Predictions of a model fitted to DFT.

We ran ML-DFT-r2SCAN on PaSc3 (space group P-6m2) and found that its bulk modulus B is 63 GPa.